GdCr0.5Mo0.507O0.015 sample notes — ML-estimated Debye temperature should be 197 K.
The ML-estimated Debye temperature exhibited by P63/mmc TmOs2 is 259 K.